# Values estimated by a neural network for materials that may not exist (not first-principles results)

At the ML-r2SCAN meta-GGA level, PtSnO4 (I41md) shows a gap slope with pressure of 29 meV/GPa. According to ML-r2SCAN+rVV10, N2S2Sn (C2/m) has a gap slope with pressure of -5 meV/GPa.